Surrogate-model predictions

crystal  symmetry  case  theory  result
In0.5Ga0.5As, with In and Ga in alternate (001) planes (the real alloy is mostly random)  -  extra, interstitial H atom paired with a Li interstitial  estimated HSE06  binding energy (positive if they attract) (H_i(+1) + Li_i(+1) + 2 e⁻ → H_i–Li_i(0)) 0.03 eV
diamond cubic Si  Fd-3m  Al_Si substitution paired with Zn replacing a Si atom  ML-estimated HSE06  energy released by the reaction Al_Si(-1) + Zn_Si(0) → Al_Si–Zn_Si(-1) 0.89 eV